Approximate values from a learned model for possibly hypothetical materials:

Q: What does ML-r2SCAN+rVV10 give for a dilute Al solute in C in P63/mmc?
A: The heat of solution with respect to the pure elemental solute is 6.03 eV.

Q: What does ML-r2SCAN+rVV10 give for molybdenum telluride (Mo3Te5) in #64?
A: The K_0 is 37.4 GPa.